Estimates from a network trained on simulations for materials that may not exist (not calculations):

## film of scandium (0001) on zirconium nitride (110)
ML-r²SCAN+rVV10 results
remark: this method failed a lab check
work of adhesion W_ad (at most 2γ_metal): 3.0 J/m²